Machine-learning estimates, not calculations

Calculations on P63/mmc AuSn(0001) on Fm-3m La(100) with estimated r2SCAN+rVV10 yield a work of separation of 3.23 J/m².
With estimated r2SCAN+rVV10, we obtain for TaP (103)/Cu (100) a work of separation of 2.88 J/m².
Calculations on Pm-3m LuMg(100) on Pmmn Ag3Sn(001) with estimated r2SCAN+rVV10 yield a work of separation of 2.61 J/m².
Calculations on trigonal GeO2 (10-11)/ferroelectric orthorhombic HfO2 (110) with estimated r2SCAN+rVV10 yield a work of separation of 2.03 J/m².
Calculations on I4/mcm W5Si3(110) on P213 RuSi(110) with estimated r2SCAN+rVV10 (remark: this method failed a lab check: work of separation) yield a work of separation of 4.95 J/m².
Calculations on TmIn3 (110)/Re (10-10) with estimated r2SCAN+rVV10 yield a work of separation of 3.25 J/m².
With estimated r2SCAN+rVV10, we obtain for PtAl (111)/LaPb3 (100) a work of separation of 2.48 J/m².
Calculations on Fm-3m CrN(100) on P63/mmc Al5C3N(0001) with estimated r2SCAN+rVV10 yield a work of separation of 1.86 J/m².
With estimated r2SCAN+rVV10, we obtain for BaSnF6 (01-12)/YN (100) a work of separation of 0.7 J/m².
With estimated r2SCAN+rVV10, we obtain for Y3Ge5 (001)/NdZn (110) a work of separation of 2.02 J/m².
Calculations on the La (001)/SnO (001) (litharge structure) interface with estimated r2SCAN+rVV10 (remark: this method failed a lab check: a work of adhesion's change between two substrates) yield a work of separation of 0.93 J/m².
With estimated r2SCAN+rVV10, we obtain for LaPt2 (110)/V3Ge (110) a work of separation of 4.18 J/m².
With estimated r2SCAN+rVV10, we obtain for Sc2C (0001)/SrHg (111) a work of separation of 1.94 J/m².
With estimated r2SCAN+rVV10, we obtain for Ce(001) on Al-ended AlB2(0001) (aluminium diboride structure) (remark: this method has passed no lab check, and failed one on pairs that react) a work of separation of 2.29 J/m².
With estimated r2SCAN+rVV10, we obtain for HfH2 (101)/BaH2 (100) (remark: this method failed a lab check: work of separation) a work of separation of 1.21 J/m².
With estimated r2SCAN+rVV10, we obtain for the Mo (110)/C (111) (diamond structure) interface (remark: this method failed its lab check) a work of separation of 3.03 J/m².
Calculations on cubic La (111)/monoclinic HfO2 (11-1) with estimated r2SCAN+rVV10 (remark: this method failed a lab check: work of separation) yield a work of separation of 1.66 J/m².
With estimated r2SCAN+rVV10, we obtain for Fe (110)/CoSi (111) a work of separation of 4.07 J/m².
Calculations on Pa-3 CoS2(100) on Fm-3m SrO(100) with estimated r2SCAN+rVV10 (remark: this method failed a lab check: work of separation) yield a work of separation of 0.73 J/m².
With estimated r2SCAN+rVV10, we obtain for Ga (001)/Na3P (0001) (remark: this method failed a lab check: work of separation) a work of separation of 1.03 J/m².
Calculations on BaZrO3 (110)/Sr2SnS4 (100) with estimated r2SCAN+rVV10 yield a work of separation of 0.95 J/m².
With estimated r2SCAN+rVV10, we obtain for V(110) on ScN(001) (rock salt structure) (remark: this method failed its lab check) a work of separation of 2.46 J/m².
With estimated r2SCAN+rVV10, we obtain for BaNb4O6 (100)/Mo2N (001) a work of separation of 4.68 J/m².
With estimated r2SCAN+rVV10, we obtain for KI (110)/ZnCN2 (110) a work of separation of 0.39 J/m².